Estimated by a model fitted to DFT

We ran ML-estimated HSE06 on Sc on Zr's site next to Te on O's site in m-ZrO2 and found that its association energy for Sc_Zr(-1) + Te_O(+4) → Sc_Zr–Te_O(+3) is 1.67 eV.
We ran estimated HSE06 on the Nb_Ti-Ta_Ti pair in rutile TiO2 and found that its fixed-charge binding energy (q = +1) is 0 eV.
When Hf on Mo's site next to P on S's site in molybdenite (MoS2) (P63/mmc) is calculated with ML-estimated HSE06 (remark: shallow levels aren't counted), the transition level above valence band (0/-1) is 0.24 eV.
When interstitial Mn and the Ni_i defect on neighbouring sites in c-Si is calculated with ML-predicted HSE06, the energy lowering upon pairing, Mn_i(+2) + Ni_i(0) → Mn_i–Ni_i(+2) is 0.22 eV.
When N(Si) diffusing via V(Si) in the 0 charge state in SiC (F-43m) (3C) is calculated with ML-r2SCAN, the migration enthalpy is 6.23 eV.
When W_i(+6) in GaN (P63mc) (wurtzite) is calculated with ML-estimated HSE06, the kinetic barrier to long-range diffusion is 2.2 eV.
When Ni on Al's site next to O on Al's site in α-Al2O3 is calculated with ML-predicted HSE06, the energy lowering upon pairing, Ni_Al(-2) + O_Al(-3) → Ni_Al–O_Al(-5) is 0.33 eV.
We ran ML-predicted r2SCAN on Zn-site B with an adjacent Zn vacancy in charge state -1 in ZnTe (F-43m) (zinc-blende) and found that its rate-limiting migration barrier is 1.89 eV.
We ran ML-estimated HSE06 on a complex of a Hf_Mg substitution and lithium on the magnesium site in MgO (Fm-3m) and found that its binding energy of the neutral pair is 6.02 eV.
When a single La atom replacing B immediately neighbouring substitutional Si on the B site in cubic BN is calculated with ML-predicted HSE06 (remark: shallow levels aren't counted), the ε(+1/-1) − E_V is 5.26 eV.
We ran ML-r2SCAN on Zr migration by the interstitial mechanism in In2O3 (Ia-3) (bixbyite, charge +2) and found that its migration barrier is 1.89 eV.
We ran estimated HSE06 on Ba on Be's site next to W on Be's site in alpha-BeO and found that its complex binding energy for total charge -4 is 0.3 eV.
When F on the As sublattice with one As atom in place of a host Ga atom as its nearest neighbour in zinc-blende GaAs is calculated with estimated HSE06, the fixed-charge binding energy (q = +2) is 1.53 eV.
When the 1NN complex of the Zn-on-Si substitution with a single S atom replacing O in alpha-quartz SiO2 (P3221) is calculated with ML-HSE06 (remark: shallow levels aren't counted), the +3/+2 level relative to the VBM is 0.56 eV.
When mobile interstitial Br in charge state +1 in SnO (P4/nmm) (tetragonal) is calculated with estimated HSE06, the long-range migration barrier is 0.56 eV.
We ran ML-predicted HSE06 on the Fe_Si-Zr_Hf complex in hafnon, HfSiO4 and found that its neutral-state association energy is 0.2 eV.
When the O self-interstitial complexed with a vanadium interstitial in monoclinic HfO₂ is calculated with ML-estimated HSE06 hybrid DFT, the pair binding energy for Oᵢ²⁻ + vanadiumᵢ²⁺ -> (Oᵢ–vanadiumᵢ)⁰ (energy released on pairing) is 1.53 eV.
When the F_N-Nb_Si pair in orthorhombic Si2N2O is calculated with estimated HSE06 (remark: shallow levels aren't counted), the 0/-1 level relative to the VBM is 4.22 eV.
We ran ML-estimated HSE06 on O on the Zr site paired with a missing Hf atom in HfZrO4 (Pc) (an ordered alloy) and found that its energy released by the reaction O_Zr(-2) + v_Hf(-4) → O_Zr–v_Hf(-6) is -0.17 eV.
We ran ML-estimated HSE06 on a complex of Mo replacing a Ga atom and a Ga atom at an interstitial site in β-Ga2O3 (C2/m) and found that its binding energy associated with Mo_Ga(0) + Ga_i(+3) → Mo_Ga–Ga_i(+3) is 0.61 eV.
We ran ML-estimated HSE06 on zirconium on the cadmium site beside phosphorus on the tellurium site in zinc-blende CdTe and found that its binding energy of the complex formed via P_Te(-1) + Zr_Cd(+2) → P_Te–Zr_Cd(+1) is 0.85 eV.
We ran surrogate HSE06 on substitutional Fe on the Si site in the first coordination shell of an interstitial O atom in beta-Si3N4 (P63/m) and found that its binding energy associated with Fe_Si(0) + O_i(0) → Fe_Si–O_i(0) is 0.79 eV.
We ran ML-estimated r2SCAN on Ge(i)^0 in LiTaO3 (rhombohedral) and found that its diffusion barrier is 0.84 eV.
When one Nb atom in place of a host Al atom and the Fe-on-Al substitution on neighbouring sites in zinc-blende AlAs is calculated with ML-estimated HSE06 (remark: shallow levels aren't counted), the +2/+1 charge-state transition energy above the VBM is 0.29 eV.